Compound  Space group  System  Functional  Remark  Result
Cr2ZnN  P63/mmc  -  ML-DFT-r2SCAN  -  longitudinal wave speed c_L 6.58 km/s
AuIn5Sc6  Cmmm, No. 65  -  ML-DFT-r2SCAN  -  lowest principal unscreened plasma frequency 2.79 eV
P-3m1 TiSe2(0001) on Fm-3m Al(100)  -  -  ML-r2SCAN+rVV10  -  work function difference (TiSe2 minus Al) 1.19 eV
Al2Ru3Si3  P-1, No. 2  at 300 K  ML-DFT-r2SCAN  -  lattice thermal conductivity κ_L for 100 nm grains 5.5 W/m·K
La3GaTe6  Cmc21  -  ML-DFT-r2SCAN  -  highest electromechanical coupling constant K² (thickness mode) 0.14 %
B4CaGa3O12  R32, No. 155  -  ML-DFT-r2SCAN  probably metallic, and in good metals electrons carry most of the heat  minimum lattice thermal conductivity κ_min 1.94 W/m·K
Lu2O4Pd  Cmce, No. 64  -  ML-r2SCAN shifted to the HSE06 gap  -  maximum theoretical PV efficiency for a 0.5-micrometer-thick absorber (direct absorption only) 13.2 %
AgBaS4V  P2_1/m, No. 11  -  ML-r2SCAN+rVV10  -  zone-center wavenumber ν_LO of the highest longitudinal mode 519 cm⁻¹
EuSc4  I4/mmm, No. 139  -  ML-DFT-r2SCAN  -  Im ε_inter at ħω = 1.25 eV 24.3
AlNbO6Pb2  I4/m, No. 87  -  ML-r2SCAN shifted to the HSE06 gap  -  maximum theoretical PV efficiency for a 0.5-micrometer-thick absorber (direct absorption only) 0.8 %
Cl9Hg2IIn2Rb2  P-1, No. 2  -  ML-r2SCAN + spin-orbit coupling  -  valence-band spin splitting Δ_v 0.00 meV
Au2GaY8  C2/m, No. 12  -  ML-DFT-r2SCAN  -  negative ratio of transverse to axial strain 0.311